# Neural-network predictions for known or invented materials

Q: What does ML-r2SCAN give for Mg2TeO5 [C2/c]?
A: The electronic dielectric constant is 3.30.

Q: What does ML-r2SCAN give for the (001) surface of Ag2AuGe2Si3P6 [I-42m]?
A: The surface energy γ is 1.00 J m-2.

Q: What does ML-r²SCAN+rVV10 give for Lu3Cr2InP2S12 [P63mc]?
A: The elastic shear modulus is 20.6 GPa.

Task: estimate the ML-r2SCAN result for the (110) surface of La2PtGa7 [P-4m2].
Answer: electron work function 3.75 eV

Q: What does ML-r²SCAN+U give for Mg2Ti4CuO8 [Immm]?
A: The free-carrier plasma frequency is 1.81 eV.

Q: What does ML-r2SCAN give for Gd4BC2Cl3 [P21/m]?
A: The free-carrier plasma frequency is 1.64 eV.

Task: estimate the ML-r2SCAN result for Y35Ti3VP7C25 [Pc].
Answer: incompressibility 105 GPa

Q: What does ML-r2SCAN give for TaGaBi [P4/nmm]?
A: The estimated energy gap is 0.00 eV.